Ca2FeTi9 (Pnnm) by ML-r²SCAN → estimated band gap 0.00 eV
amorphous Hf48Al29Ca23 oxide by ML-r²SCAN (remark: a learned potential made the glass) → static dielectric constant 14.6
HfAl3 on InGaP2(110) by ML-r²SCAN → interface energy 0.84 J/m²
Mg$_2$Ir$_3$O$_8$(100) slab (C2/m), from the bulk band edges by ML-HSE → ionization energy 5.59 eV
Y16In2Te7As7 (P21/m) by ML-r²SCAN+rVV10 → plasma frequency 2.17 eV
CuAg(10$\bar{1}$0) slab (P$\bar{6}$m2) by ML-r²SCAN → surface energy 1.12 J/m²
Y6MgSi2Se14 (P-1), (010) surface by ML-r²SCAN+rVV10 → surface energy 0.65 J/m²
AlGe$_2$As(001) slab (Pmm2) by ML-r²SCAN → ionization energy 4.94 eV
CaHfGe(112) slab (Pnma) by ML-r²SCAN → work function 3.40 eV
rhombohedral KLaO$_2$ (10$\bar{1}$4)/zinc-blende ZnTe (110) heterostructure by ML-r²SCAN+rVV10 with HSE06 band edges → valence offset (film less substrate) -1.11 eV
GaI$_3$ bilayer by ML-r²SCAN+rVV10 (remark: this method failed a lab check) → work of separation 0.174 J/m²
1L arsenene/Cd (10$\bar{1}$0) interface by ML-r²SCAN+rVV10 with HSE06 band edges (remark: this method failed a lab check) → electron barrier 0.61 eV
Ti$_3$AuO(010) slab (Cmcm) by ML-r²SCAN → work function 3.93 eV
Mg$_3$RuO$_2$(BO$_3$)$_2$ (C2/m) by ML-r²SCAN → electronic permittivity 4.21
Cr$_3$Si/ZnSe (110) interface by ML-r²SCAN → interface energy 2.19 J/m²
a-Hf$_{0.8}$Sr$_{0.2}$O$_{1.8}$/Si heterojunction by ML-r²SCAN with hybrid band edges (remark: a learned potential made the glass; this method failed a lab check) → electron barrier 1.63 eV
a-Si$_{0.88}$B$_{0.12}$O$_{0.776}$N$_{0.776}$ by ML-r²SCAN with HSE06's shift (remark: a learned potential made the glass; this method failed a lab check) → estimated Tauc gap 5.04 eV
CaMgAlPN$_4$ (Pc) by ML-r²SCAN → electron effective mass 0.47 electron masses
hexagonal MoSe$_2$ (0001) with a body-centered tetragonal In (101) overlayer by ML-r²SCAN+rVV10 (remark: this method failed a lab check) → work of separation 0.43 J/m²
Ta5Mn7Fe2Mo4 (P4/mmm) by ML-r²SCAN → shear modulus 109 GPa
platinic oxide (Im$\bar{3}$m), O vacancy, in the growth limit that most favours this defect by ML-r²SCAN with HSE06 band edges (remark: further charges may be stable) → formation energy with Fermi level in mid gap 1.63 eV
amorphous 58SiO$_2$-15GeO$_2$-15SrO-12MgO (mol%) by ML-r²SCAN+rVV10 (remark: a learned potential made the glass) → density 3.05 g/cm³
P6/mmm YGa2(11-20) on R-3m Bi2GeTe4(0001) by ML-r²SCAN+rVV10 with HSE06 band edges (remark: this method failed a lab check) → electron barrier -0.42 eV
Ce$_4$NiO$_9$ (Fmmm) by ML-r²SCAN → estimated band gap 1.09 eV
crystalline W3HfN4 on amorphous HfSiO4 by ML-r²SCAN (remark: a learned potential made the glass; this method failed a lab check) → effective work function 4.80 eV
cubic YH$_2$ (111) with a c-BN (110) overlayer by ML-r²SCAN+rVV10 (remark: this method failed a lab check) → work of separation 1.66 J/m²
a-Ge$_{47}$Si$_{53}$ by an ML model of a learned potential → density 4.26 g/cm³
monolayer GeS on Pd(111) by ML-r²SCAN+rVV10 → unrelaxed work of separation 2.32 J/m²
ZrRh$_3$/InAs (100) interface by ML-r²SCAN with HSE06 band edges (remark: this method failed a lab check) → electron barrier -0.33 eV
Cu2Pd3Se4 (P21/c) by ML-GGA-PBEsol → formation energy -0.25 eV per atom
Rh (111)/IrSi (011) by ML-r²SCAN+rVV10 (remark: this method failed a lab check) → work of separation 4.12 J/m²
interface of β-(In$_x$Ga$_{1-x}$)$_2$O$_3$ (x = 0.25) with β-(Al$_x$Ga$_{1-x}$)$_2$O$_3$ (x = 0.25) on a (001) β-Ga$_2$O$_3$ substrate by an ML model of a dielectric-dependent hybrid + SOC (remark: this method failed a lab check) → hole barrier from the first layer into the second 0.10 eV